Machine-learning estimates, not calculations

{"formula": "β-Si3N4", "case": "Ca substituting for Si adjacent to Ga substituting for Si", "xc": "ML-DFT-HSE06", "remark": "shallow levels aren't counted", "(0/-1) level relative to the valence band maximum [eV]": 1.04}
{"formula": "monoclinic ZrO2", "case": "Ca substituting for Zr adjacent to a Zr vacancy", "xc": "estimated DFT-HSE06", "remark": "shallow levels aren't counted", "(-2/-4) level relative to the valence band maximum [eV]": 2.21}
{"formula": "diamond (C)", "case": "Li in an interstitial position adjacent to vanadium in an interstitial position", "xc": "estimated DFT-HSE06", "remark": "shallow levels aren't counted", "(+3/+2) level relative to the valence band maximum [eV]": 0.81}
{"formula": "MgO", "sg": "Fm-3m", "case": "B on Mg's site next to C on Mg's site", "xc": "estimated DFT-HSE06", "remark": "shallow levels aren't counted", "(-1/-2) level relative to the valence band maximum [eV]": 5.32}
{"formula": "rhombohedral LaAlO3", "case": "Co in an interstitial position adjacent to F in an interstitial position", "xc": "estimated DFT-HSE06", "remark": "shallow levels aren't counted", "(+1/0) level relative to the valence band maximum [eV]": 2.77}
{"formula": "wurtzite BeO", "sg": "P63mc", "case": "interstitial F next to interstitial Fe", "xc": "ML-DFT-HSE06", "remark": "shallow levels aren't counted", "(+3/+2) level relative to the valence band maximum [eV]": 0.14}
{"formula": "GaN", "case": "B substituting for Ga adjacent to Cr in an interstitial position", "xc": "ML-predicted DFT-HSE06", "remark": "shallow levels aren't counted", "(+3/+2) level relative to the valence band maximum [eV]": 0.64}
{"formula": "hafnon (HfSiO4)", "case": "C substituting for O adjacent to a Hf vacancy", "xc": "surrogate DFT-HSE06", "remark": "shallow levels aren't counted", "(+4/+2) level relative to the valence band maximum [eV]": 1.48}
{"formula": "wurtzite AlN", "sg": "P63mc", "case": "Ga on N's site next to La on Al's site", "xc": "surrogate DFT-HSE06", "remark": "shallow levels aren't counted", "(+3/+2) level relative to the valence band maximum [eV]": 1.07}
{"formula": "4H-SiC", "case": "Cl substituting for C adjacent to F substituting for Si", "xc": "ML-DFT-HSE06", "remark": "shallow levels aren't counted", "(+4/+3) level relative to the valence band maximum [eV]": 0.2}
{"formula": "baddeleyite-type HfO2", "case": "Be in an interstitial position adjacent to an O interstitial", "xc": "ML-DFT-HSE06", "remark": "shallow levels aren't counted", "(+3/+2) level relative to the valence band maximum [eV]": 0.33}
{"formula": "zinc-blende ZnS", "sg": "F-43m", "case": "Ge on Zn's site next to interstitial S", "xc": "surrogate DFT-HSE06", "remark": "shallow levels aren't counted", "(0/-1) level relative to the valence band maximum [eV]": 3.3}
{"formula": "beta-Ga2O3", "sg": "C2/m", "case": "Al on Ga's site next to Mo on Ga's site", "xc": "ML-predicted DFT-HSE06", "remark": "shallow levels aren't counted", "(+1/0) level relative to the valence band maximum [eV]": 3.13}
{"formula": "alpha-Al2O3", "sg": "R-3c", "case": "Li on Al's site next to Li on Al's site", "xc": "ML-predicted DFT-HSE06", "remark": "shallow levels aren't counted", "(+2/+1) level relative to the valence band maximum [eV]": 0.39}
{"formula": "zinc-blende Si0.5Ge0.5", "sg": "F-43m", "case": "C substituting for Si adjacent to F substituting for Ge, modeled as an ordered alloy", "xc": "ML-DFT-HSE06", "remark": "shallow levels aren't counted", "(+2/+1) level relative to the valence band maximum [eV]": 0.26}
{"formula": "α-quartz SiO2", "case": "C substituting for Si adjacent to Li in an interstitial position", "xc": "ML-estimated DFT-HSE06", "remark": "shallow levels aren't counted", "(-1/-2) level relative to the valence band maximum [eV]": 7.55}